Surrogate-model predictions

* P4/mmm CuAu(101) on Cmcm ZrSi2(010): estimated r2SCAN+rVV10 work of separation per unit area 2.92 J/m²
* L12 ThRh3(110)/rhombohedral RbLaS2(10-14): estimated r2SCAN+rVV10 (remark: this method failed a lab check: work of separation) work of separation per unit area 1.81 J/m²
* hexagonal Nd(0001)/body-centered cubic Mo(110): estimated r2SCAN+rVV10 work of separation per unit area 3.27 J/m²
* hexagonal Mo2GaC(10-10)/zinc-blende BN(110): estimated r2SCAN+rVV10 (remark: this method failed a lab check: work of separation) work of separation per unit area 1.13 J/m²
* MgCu2-type ZrW2(110)/face-centered cubic Au(111): estimated r2SCAN+rVV10 work of separation per unit area 4.19 J/m²
* Ru(0001) on RuSi(110) (caesium chloride structure): estimated r2SCAN+rVV10 (remark: this method has passed no lab check, and failed one on pairs that react) interface separation energy 4.81 J/m²
* Fm-3m Pd(100) on Pnma ZrGe(010): estimated r2SCAN+rVV10 work of separation per unit area 4.01 J/m²
* cubic Nb3Sn(111)/orthorhombic GeS(100): estimated r2SCAN+rVV10 (remark: this method failed a lab check: work of separation) work of separation per unit area 2.5 J/m²